Estimates, from a fitted model

Each compound, then its ML-estimated fundamental band gap [electron volts]
Dy3FeO6 (Cmc21) 2.93
Bi0.89Eu0.11VO4 2.56
Ba₃Bi₂O₉Se 2.58
Te10IOF4 (P21/c) 1.34
KSmTe₃Se₁₁ 1.19
La₀.₉₄Ce₀.₀₆Nb₃O₉ 3.39
CsBeP 1.96
ScAl3Te6 1.29